Estimates from a network trained on simulations for real and hypothetical materials (not calculations)

Calculations on Cr4GeS8 (R-3m) with ML-r2SCAN meta-GGA yield an elastic constant (C13) of 27 GPa. Calculations on monoclinic CoSb2O4 (#14) with ML-r²SCAN+U yield an elastic constant (C13) of 27 GPa. Calculations on tetragonal RbCaTi4Se4 (#115) with ML-r2SCAN meta-GGA yield an elastic constant (C13) of 25 GPa. Calculations on orthorhombic NpGa4 (#74) with ML-r2SCAN meta-GGA yield an elastic constant (C13) of 49 GPa. With ML-r2SCAN meta-GGA, we obtain for monoclinic Pd8Al2Bi (#12) an elastic constant (C13) of 110 GPa. With ML-r2SCAN meta-GGA, we obtain for monoclinic La2CuPtO6 (#12) an elastic constant (C13) of 127 GPa. With ML-r²SCAN+rVV10, we obtain for tetragonal SrTeP (#129) an elastic constant (C13) of 18 GPa. Calculations on monoclinic Ca3Pd2Sb4 (#12) with ML-r2SCAN meta-GGA yield an elastic constant (C13) of 35 GPa. Calculations on Ga5Ge2As5Rh12 (Cmmm) with ML-r2SCAN meta-GGA yield an elastic constant (C13) of 143 GPa. Calculations on tetragonal BaV2Bi2O (#123) with ML-r²SCAN+rVV10 yield an elastic constant (C13) of 32 GPa. With ML-r2SCAN meta-GGA, we obtain for YMgRh4In2 (P4/mmm) an elastic constant (C13) of 106 GPa. Calculations on hexagonal Rh7Sn4 (#187) with ML-r2SCAN meta-GGA yield an elastic constant (C13) of 133 GPa. With ML-r2SCAN meta-GGA, we obtain for monoclinic Mn6Cd2Si3Pd26 (#12) an elastic constant (C13) of 120 GPa. Calculations on orthorhombic Ga4KBr6 (#31) with ML-r²SCAN+rVV10 yield an elastic constant (C13) of 11 GPa. Calculations on monoclinic ordered CdTe0.5Se0.5 (#8) with ML-r²SCAN+rVV10 yield an elastic constant (C13) of 39 GPa. With ML-r2SCAN meta-GGA, we obtain for La6Y4Cu4Ni3 (C2) an elastic constant (C13) of 39 GPa.